Crystal & Space group & Method & Shear modulus [GPa] \\
\hline
ZnBe$_{12}$C$_5$N$_2$ & P$\bar{3}$m1 & ML-r2SCAN+rVV10 & 191 \\